# Predictions of a model fitted to DFT

cubic Ir$_2$P (110) with a cubic Ta (110) overlayer | ML-r2SCAN+rVV10 (remark: this method failed a lab check) | work of separation 5.45 J/m²
Ti$_6$Ru$_6$OsZr in R-3m, no. 166 | ML-r2SCAN | bulk modulus 228 GPa
Rh2SiSe5 in C2/m | ML-r2SCAN+rVV10 | formation energy -0.51 eV/atom
V2Ag2Ba7Pb5Se4 in P3m1 | ML-r2SCAN | formation energy -1.11 eV/atom
Cs$_5$Gd$_6$Cu$_3$Ni$_3$Se$_4$S$_{12}$ in P-1, no. 2 | ML-HSE06 | predicted band gap 1.59 eV
a-HfO$_2$ covered by Sc$_3$Ni | ML-r2SCAN (remark: a learned potential made the glass; this method failed a lab check) | effective work function 3.34 eV
I4/mcm TiSb2(112) on Fm-3m CdF2(111) | ML-r2SCAN+rVV10 with HSE06 band edges (remark: this method failed a lab check) | electron barrier 0.21 eV
amorphous In–Ta–Se (39 at.% In, 14 at.% Ta and 47 at.% Se) | ML-r2SCAN+rVV10 (remark: a learned potential made the glass) | formation energy -0.49 eV/atom
trigonal CaCd$_2$As$_2$ (0001)/hexagonal CuScO$_2$ (10-10) heterojunction | ML-r2SCAN+rVV10 with HSE06 band edges | valence offset (film less substrate) 1.92 eV
Mg$_7$Zn$_{10}$Ir$_8$Pd$_7$ in P4mm, no. 99 | ML-r2SCAN | formation energy -0.45 eV/atom
Cr(AsO$_4$)Cl in Cmce, no. 64, at T = 300 K | ML-r2SCAN+U | isotopically pure lattice thermal conductivity 5.3 W/(m K)
In$_3$Pu$_4$O$_{12}$F in R3, no. 146 | ML-HSE06 | predicted band gap 2.72 eV
P4/mmm BaNb7O9(001) on P63/m PrBr3(10-10) | ML-r2SCAN+rVV10 with HSE06 band edges (remark: this method failed a lab check; 4f levels left out) | electron barrier 0.42 eV
LiNiAsO$_4$ in Cmcm, no. 63 | ML-r2SCAN+U | formation energy -1.68 eV/atom
Cs$_2$Hf$_7$WN$_{12}$ in Pnnm, no. 58 | ML-r2SCAN+rVV10 | shear modulus 50 GPa
CuMnO2 in Pnnm | ML-r2SCAN+U (remark: without LO-TO splitting) | highest zone-center phonon 648 cm-1
Y$_4$N$_3$ in R-3m, no. 166, N vacancy migration, path: the easiest | ML-r2SCAN on a learned potential's paths | migration barrier 2.77 eV
NbS$_2$/single-layer MoS$_2$ junction | ML-r2SCAN+rVV10 | unrelaxed work of separation 0.32 J/m²
C3H9N9O in P21 | ML-HSE06 | electronic permittivity 2.62
Li$_2$BaHfS$_4$ in I-42m, no. 121 | ML-DD-RSH-CAM with spin-orbit coupling | predicted band gap 4.45 eV
Sc$_6$Ga$_2$Ir(211) surface in Fm-3m, no. 225 | ML-r2SCAN+rVV10 | work function 3.43 eV
Pt$_5$Al in C2/m, no. 12, neutral V$_{\mathrm{Al}}$ center, in the aluminum-rich limit | ML-r2SCAN | formation energy 3.34 eV
ordered CdGeAs$_{0.5}$P$_{1.5}$ in Pc, no. 7, temperature: 300 | ML-r2SCAN | mean lattice thermal conductivity with one isotope of each element at 300 K by the Boltzmann equation in r2SCAN 10.6 W/(m K)
Mg$_2$SnO$_4$ in I4/mmm, no. 139 | ML-r2SCAN, without spin-orbit coupling, over all directions | electron effective mass 0.32 m_e
SrCuTe$_2$Se$_4$ in I-42m, no. 121 | ML-r2SCAN+rVV10 | formation energy -0.57 eV/atom
In$_4$Al$_6$BiSb$_7$As$_2$(102) surface in P1, no. 1 | ML-r2SCAN | surface energy 0.54 J/m2
Sr$_7$BiW$_{16}$O$_{48}$ in P1, no. 1 | ML-r2SCAN+U | predicted band gap 1.60 eV
Y3Zn11 in Immm, (123) surface | ML-RPBE | adsorption energy of OH by RPBE -1.33 eV
La(OH)$_2$Cl in P2$_1$/m, no. 11 | ML-r2SCAN and r2SCAN+rVV10 | static dielectric constant 10.8
monolayer α-In2Se3 (octahedral In down) on TiN(110) | ML-r2SCAN+rVV10 | unrelaxed work of separation 3.06 J/m²
Bi in I4/mmm, dilute Sb solute | ML-r2SCAN | heat of solution from its element 0.15 eV
amorphous Ba–Te–Se (42 at.% Ba, 16 at.% Te and 42 at.% Se) | ML-r2SCAN with HSE06's shift (remark: a learned potential made the glass; this method failed a lab check) | predicted Tauc gap 2.18 eV